compound, space group, theory, result
Sr-Mg-Sn compound Sr₂Mg₅Sn₅, "Pmmm, orthorhombic", ML-DFT-r2SCAN, interband ε2 (1 eV) 21.2
TlPbAs3S6, P1, ML-r²SCAN shifted to the HSE06 gap, efficiency of an ideal solar cell 0.5 μm thick by direct absorption 11.9 %
Cu₂AgP₂ (copper silver phosphide), "R3̄m, rhombohedral", ML-r²SCAN+rVV10, least unscreened plasma energy over polarisations 4.67 eV
Rb₃Na₂InBr₆ (rubidium sodium indium bromide), "C2/m, monoclinic", ML-r²SCAN+rVV10, hole density of states mass 6.9 m_e
Mn2Cu2Sn3, Pnma, ML-DFT-r2SCAN, largest atomic moment 3.74 μB
Ni-Pt-In-Sn compound NiPtInSn, "F4̄3m, cubic", ML-DFT-r2SCAN, volume 17.3 Å³/atom
cubic Cu(111) deposited on cubic YB₁₂(111), -, ML-r²SCAN+rVV10, shortest distance across 2.10 Å
MgAl, Pbam, ML-DFT-r2SCAN, interband ε2 (1 eV) 42.9
CaEuU2O8, P3m1, ML-DFT-r2SCAN, reflectance (550 nm) 16.8 %
Gd-Pd compound GdPd, "Cmcm, orthorhombic", ML-DFT-r2SCAN, elastic constant (C11) 118 GPa
Mg₅Te₃SeS, "R3̄, rhombohedral", ML-DFT-r2SCAN, highest longitudinal phonon frequency at gamma 329 cm-1
Sr2AuAl3, P63/mmc, ML-DFT-r2SCAN, interband ε2 (1 eV) 35.4